a ThGe(100) [Fm3̄m]/BaZrN₂(001) [P4/nmm] stack was studied in ML-r2SCAN+rVV10 with HSE06 band edges (remark: this method failed a lab check), where its Schottky barrier height for electrons equals 0.3 eV.
a ZrGe₂(010) [Cmcm]/MoO₃(100) [Pnma] stack was studied in ML-r2SCAN+rVV10 with HSE06 band edges (remark: this method failed a lab check), where its Schottky barrier height for electrons equals 0.2 eV.
a ZrRu(110) [Pm3̄m]/CsMgZn₃(110) [Pm3̄m] stack was studied in ML-r2SCAN+rVV10 with HSE06 band edges (remark: this method failed a lab check), where its Schottky barrier height for electrons equals 0.3 eV.
Within ML-r2SCAN+rVV10 with HSE06 band edges, a VTc(110) [Pm3̄m]/CaS(100) [Fm3̄m] stack (remark: this method failed a lab check) is found to have a Schottky barrier height for electrons of 0.4 eV.
Within ML-r2SCAN+rVV10 with HSE06 band edges, an Al(110) [Fm3̄m]/CsHgF₃(100) [Pm3̄m] stack (remark: this method failed a lab check) is found to have a Schottky barrier height for electrons of -0.3 eV.
a Nb₂GaC(0001) [P6₃/mmc]/InSe(0001) [P6₃/mmc] stack was studied in ML-r2SCAN+rVV10 with HSE06 band edges (remark: this method failed a lab check), where its Schottky barrier height for electrons equals 0.6 eV.
Within ML-r2SCAN+rVV10 with HSE06 band edges, a Fe(110) [Im3̄m]/La₂O₂Te(101) [I4/mmm] stack (remark: this method failed a lab check) is found to have a Schottky barrier height for electrons of 1.4 eV.
Within ML-r2SCAN+rVV10 with HSE06 band edges, I4/mcm Ta5Si3(211) on I4/mmm Ba2ZrS4(001) (remark: this method failed a lab check) is found to have a Schottky barrier height for electrons of -0.9 eV.
a PrHg(111) [Pm3̄m]/Mg₃P₂(110) [Ia3̄] stack was studied in ML-r2SCAN+rVV10 with HSE06 band edges (remark: this method failed a lab check; 4f levels left out), where its Schottky barrier height for electrons equals 0.3 eV.
Within ML-r2SCAN+rVV10 with HSE06 band edges, a HoAs(100) [Fm3̄m]/Ag₃PS₄(100) [Pmn2₁] stack (remark: this method failed a lab check; 4f levels left out) is found to have a Schottky barrier height for electrons of 0.8 eV.
Pm-3m AuZn(100) on I4/mmm K2UO4(001) was studied in ML-r2SCAN+rVV10 with HSE06 band edges (remark: this method failed a lab check), where its Schottky barrier height for electrons equals 0.7 eV.
an YIr₂(111) [Fd3̄m]/Sr₂Si(001) [Pnma] stack was studied in ML-r2SCAN+rVV10 with HSE06 band edges (remark: this method failed a lab check), where its Schottky barrier height for electrons equals 0.5 eV.
Within ML-r2SCAN+rVV10 with HSE06 band edges, Im-3m Fe(100) on P63/mmc InSe(0001) (remark: this method failed a lab check) is found to have a Schottky barrier height for electrons of 0.6 eV.
Within ML-r2SCAN+rVV10 with HSE06 band edges, a Nb(110) [Im3̄m]/K₂Se₃(110) [Cmc2₁] stack (remark: this method failed a lab check) is found to have a Schottky barrier height for electrons of 1.0 eV.
Within ML-r2SCAN+rVV10 with HSE06 band edges, a ZrSi(001) [Cmcm]/Bi₂Te₃(0001) [R3̄m] stack (remark: this method failed a lab check) is found to have a Schottky barrier height for electrons of -0.8 eV.
Within ML-r2SCAN+rVV10 with HSE06 band edges, a Rh(100) [Fm3̄m]/B(011̄2) [R3̄m] stack (remark: this method failed a lab check) is found to have a Schottky barrier height for electrons of 1.5 eV.
Within ML-r2SCAN+rVV10 with HSE06 band edges, P6/mmm ZrB2(0001) on F-43m CuI(111)B, fit 3 (remark: this method failed a lab check) is found to have a Schottky barrier height for electrons of 1.4 eV.
Within ML-r2SCAN+rVV10 with HSE06 band edges, a RuAl(111) [Pm3̄m]/YF₃(111) [Pnma] stack (remark: this method failed a lab check) is found to have a Schottky barrier height for electrons of 3.7 eV.
Within ML-r2SCAN+rVV10 with HSE06 band edges, a WN(101̄2) [P6̄m2]/CuAlO₂(011̄2) [R3̄m] stack (remark: this method failed a lab check) is found to have a Schottky barrier height for electrons of 1.4 eV.
Within ML-r2SCAN+rVV10 with HSE06 band edges, Fm-3m Pd(110) on Fddd Ag2SO4(001) (remark: this method failed a lab check) is found to have a Schottky barrier height for electrons of 1.7 eV.
a Fe₃Al₂Si₄(001) [Cmcm]/Ag₅SbS₄(110) [Cmc2₁] stack was studied in ML-r2SCAN+rVV10 with HSE06 band edges (remark: this method failed a lab check), where its Schottky barrier height for electrons equals 0.6 eV.
an YSi₂(001) [I4₁/amd]/CdS(100) [F4̄3m] stack was studied in ML-r2SCAN+rVV10 with HSE06 band edges (remark: this method failed a lab check), where its Schottky barrier height for electrons equals 0.5 eV.
a CoSn(101̄0) [P6/mmm]/NiO(100) [Fm3̄m] stack was studied in ML-r2SCAN+rVV10 with HSE06 band edges (remark: this method failed a lab check), where its Schottky barrier height for electrons equals 2.4 eV.
Within ML-r2SCAN+rVV10 with HSE06 band edges, a ScAl₃(100) [Pm3̄m]/ZnCN₂(100) [I4̄2d] stack (remark: this method failed a lab check) is found to have a Schottky barrier height for electrons of 1.8 eV.